Predictions of a model fitted to DFT for materials that may not exist

amorphous Ge53Y47 oxide by ML-HSE06 (remark: a learned potential made the glass) → estimated energy gap including band tails 4.88 eV
Sn (Fd-3m), dilute Se solute by ML-r2SCAN → heat of solution ΔH_sol from the pure element -0.07 eV
Ca2Ni3Rh (R-3m) by ML-r2SCAN → estimated Eg 0.00 eV
C16H14I4O (P21) by ML-r2SCAN+rVV10 → estimated Eg 2.45 eV